formula & method & remark & work of separation [J/m²] \\
\hline
interface between Au(001) and CaWO4(001) (scheelite type) & ML-r2SCAN+rVV10 & this method failed a lab check & 0.46 \\
Bi(0001) on Ta2O5(110) (B-type pentoxide structure) & ML-r2SCAN+rVV10 & this method failed a lab check & 0.43 \\
interface between Ni(001) and ZnTiO3(0001) (ilmenite type) & ML-r2SCAN+rVV10 & this method failed a lab check & 1.49 \\
interface between Sb(0001) and Al2O3(01−12) (corundum structure) & ML-r2SCAN+rVV10 & this method failed a lab check & 0.38 \\
Li(110) on MgGa2O4(001) (spinel structure) & ML-r2SCAN+rVV10 & this method failed a lab check & 1.25 \\
interface between Co(0001) and VB(101) (CrB type) & ML-r2SCAN+rVV10 & this method failed a lab check & 4.46 \\
Pb(001) on Sr-ended SrHfO3(101) (orthorhombic perovskite structure) & ML-r2SCAN+rVV10 & this method failed a lab check & 0.53 \\
interface between NiAl(110) and Sr-terminated SrSnO3(010) (orthorhombic perovskite type) & ML-r2SCAN+rVV10 & this method failed a lab check & 1.01 \\
interface between Sn(100) and MgSiN2(010) (β-NaFeO2 type) & ML-r2SCAN+rVV10 & this method failed a lab check & 0.94 \\
interface between Ca(111) and SiO2(001) (α-cristobalite structure) & ML-r2SCAN+rVV10 & this method failed a lab check & 2.65 \\
interface between Os(0001) and SrO-terminated SrTiO3(001) (cubic perovskite type) & ML-r2SCAN+rVV10 & this method failed a lab check & 0.82 \\
interface between Na(110) and Nb2C(01−11) (anti-CdI2 type) & ML-r2SCAN+rVV10 & this method failed a lab check & 1.15 \\
interface between Zn(0001) and In2O3(0001) (corundum structure) & ML-r2SCAN+rVV10 & this method failed a lab check & 1.13 \\
K(110) on MgF2(110) (rutile structure) & ML-r2SCAN+rVV10 & this method failed a lab check & 0.44 \\
Al(111) on ZnO(11−20) (wurtzite structure) & ML-r2SCAN+rVV10 & this method failed a lab check & 1.53 \\
Pt(001) on B-ended Ta2B(001) (CuAl2 structure) & ML-r2SCAN+rVV10 & this method failed a lab check & 5.37 \\
interface between Ir(111) and K-terminated KMgF3(001) (cubic perovskite type) & ML-r2SCAN+rVV10 & this method failed a lab check & 0.36 \\
interface between Pt(001) and Mo2B(101) (CuAl2 type) & ML-r2SCAN+rVV10 & this method failed a lab check & 5.25 \\
Au(111) on Ti5Si3(10−10) (Mn5Si3 structure) & ML-r2SCAN+rVV10 & this method failed a lab check & 3.17 \\
interface between Pt(111) and YB6(111) (calcium hexaboride type) & ML-r2SCAN+rVV10 & this method failed a lab check & 3.37 \\
interface between Ag(111) and ZnGa2O4(001) (spinel type) & ML-r2SCAN+rVV10 & this method failed a lab check & 0.95 \\
interface between Bi(0001) and LaGaO3(100) (orthorhombic perovskite type) & ML-r2SCAN+rVV10 & this method failed a lab check & 0.41 \\
Ta(110) on La-ended La2SiO5(010) (X1 oxyorthosilicate structure) & ML-r2SCAN+rVV10 & this method failed a lab check & 1.49 \\
interface between Mo(110) and Ta2O5(110) (B-type pentoxide type) & ML-r2SCAN+rVV10 & this method failed a lab check & 1.70 \\